{"formula": "Nb2AgS4 (2L)", "xc": "ML-r2SCAN+rVV10", "remark": "this method failed a lab check", "work of separation [J/m²]": 0.406}